Neural-network predictions (not calculations):

ML-r2SCAN shifted to the HSE06 gap gives La₄Si₄O₁₃ (P2₁, No. 4) an absorption coefficient at 589 nm from direct transitions of 0.0 per μm.
ML-r2SCAN+rVV10 shifted to the HSE06 gap gives C₂₆H₃₄Cl₄NOPPd (P1, No. 1) an absorption coefficient at 589 nm from direct transitions of 0.0 per μm.
ML-r2SCAN+rVV10 shifted to the HSE06 gap gives Ca₄SbNSe (Cmcm, No. 63) an absorption coefficient at 589 nm from direct transitions of 2.1 per μm.
ML-r2SCAN shifted to the HSE06 gap gives RbBaPaO4 (I4mm) an absorption coefficient at 589 nm from direct transitions of 0.0 per μm.
ML-r2SCAN+rVV10 shifted to the HSE06 gap predicts that Tl₅At₃Br₂ (C2/m, No. 12) has an absorption coefficient at 589 nm from direct transitions of 0.1 per μm.
ML-r2SCAN shifted to the HSE06 gap predicts that KLiV₂O₆ (C2/c, No. 15) has an absorption coefficient at 589 nm from direct transitions of 0.0 per μm.
ML-r2SCAN+rVV10 shifted to the HSE06 gap predicts that Rb2LiBP2 (C2/m) has an absorption coefficient at 589 nm from direct transitions of 0.0 per μm.
ML-r2SCAN shifted to the HSE06 gap gives chalcopyrite-type LiPN₂ an absorption coefficient at 589 nm from direct transitions of 0.0 per μm.
ML-r2SCAN+rVV10 shifted to the HSE06 gap predicts that K₂H₇I₉BrCl (P1, No. 1) has an absorption coefficient at 589 nm from direct transitions of 0.0 per μm.
ML-r2SCAN+rVV10 shifted to the HSE06 gap predicts that Na5TaWSe8 (C2) has an absorption coefficient at 589 nm from direct transitions of 7.7 per μm.
ML-r2SCAN+rVV10 shifted to the HSE06 gap predicts that SeOF2 (Pnna) has an absorption coefficient at 589 nm from direct transitions of 0.0 per μm.
ML-r2SCAN shifted to the HSE06 gap + spin-orbit coupling gives Cs₆Ba₄Bi₅Au₅ (Ibam, No. 72) an absorption coefficient at 589 nm from direct transitions of 30.5 per μm.